Calculated results with some random noise added

monoclinic Ga₂O₃, (Li(Ga)–N(O)) defect complex; approximate HSE06; binding energy (positive if they attract) (Li_Ga(0) + N_O(+2) → Li_Ga–N_O(+2)): 3.62 eV
HfZrO4 [Pc], La on Zr's site next to Y on Hf's site, an ordered alloy; approximate HSE06 (remark: the host may rearrange around La_Zr–Y_Hf(+1)); transition level above valence band (+1/0): 0.82 eV
cubic Y2O3 [Ia-3], F on O's site next to a vacancy of O; approximate HSE06 (remark: F_O–v_O(-1) has rearranged away from the named sites); transition level above valence band (-1/-2): 5.49 eV
GaAs, (N(As)–V(Ga)) defect complex; approximate HSE06 (remark: v_Ga can rearrange into a lower defect); binding energy (positive if they attract) (N_As(0) + v_Ga(-2) → N_As–v_Ga(-2)): 0.4 eV
monoclinic HfO2 [P21/c], Si on Hf's site next to Ti on Hf's site; approximate HSE06; binding energy (positive if they attract) (Si_Hf(-1) + Ti_Hf(-1) → Si_Hf–Ti_Hf(-2)): -0.21 eV
ZnGaInO₄ [P2/m, No. 10], (Li(Zn)–Sn(Ga)) defect complex, an ordered alloy; approximate HSE06; transition level above valence band (+2/+1): -0.73 eV
zinc-blende SiGe, (C(Si)–P(Si)) defect complex, an ordered alloy; approximate HSE06 (remark: C_Si–P_Si(+1) can rearrange into a lower defect; C_Si(0) can rearrange into a lower defect; P_Si(+1) can rearrange into a lower defect); binding energy (positive if they attract) (Fermi level at the conduction band's bottom): 0.07 eV
cubic ZnS, (Ag(Zn)–Hᵢ) defect complex; approximate HSE06; binding energy (positive if they attract) (Ag_Zn(-1) + H_i(+1) → Ag_Zn–H_i(0)): 1.03 eV
monoclinic ZrO2 [P21/c], Cl on O's site next to Hf on Zr's site; approximate HSE06; binding energy (positive if they attract) (between neutral defects): 0.09 eV
TiSi₂ [Fddd, No. 70], vacancy-mediated Au diffusion on the Ti sublattice, C54; approximate r²SCAN; migration barrier (along [0 1 1]): 4.37 eV
α-quartz SiO2 [P3221], Ge on Si's site next to interstitial Cu; approximate HSE06 (remark: the host may rearrange around Ge_Si–Cu_i(-1)); transition level above valence band (+1/-1): 4.57 eV
BeO [P63mc], Sb migration by the interstitial mechanism, wurtzite, charge +3; approximate r²SCAN (remark: In r2SCAN a form with the displaced host atom further from the guest, or the host further rearranged, lies up to 0.1 eV below the lowest compact form); migration barrier (in all three dimensions): 1.87 eV
BN [P6₃/mmc, No. 194], interstitial Zn diffusion, hexagonal, doubly positive; approximate HSE06; migration barrier (within the (0 0 1) plane): 0.42 eV
ZrN [Fm-3m, No. 225], vacancy-mediated Ti diffusion on the Zr sublattice, rock-salt; approximate r²SCAN (remark: The lowest form has the vacancy as far from the guest as the definition allows, so they may repel, and be kept together only by the definition); migration barrier (in all three dimensions): 3.6 eV
GaN, (Sn(Ga)–V(Ga)) defect complex; approximate HSE06; transition level above valence band (-1/-2): 2.44 eV
alpha-Al₂O₃, (C(Al)–C(Al)) defect complex; approximate HSE06 (remark: the host may rearrange around C_Al–C_Al(0); C_Al–C_Al(0) may not be converged); binding energy (positive if they attract) (C_Al(0) + C_Al(0) → C_Al–C_Al(0)): 5.43 eV